Values estimated by a neural network

Formula & Space group & System & Theory & Remark & Result \\
\hline
PbS & Cmc21 & (150) surface, from the bulk band edges & ML-r2SCAN+rVV10 & - & IP 4.9 eV \\
IrV2S6 & No. 2 & - & ML-r2SCAN+rVV10 & - & shear modulus G 26 GPa \\
Bi6Ti3MoO18 & P1 & - & ML-r2SCAN+rVV10 & - & bulk modulus B 77 GPa \\
glassy B-La-O-N (cation ratio B:La = 84:16, N/(N+O) = 0.3) & - & - & ML-r2SCAN+rVV10 & a learned potential made the glass & E 71 GPa \\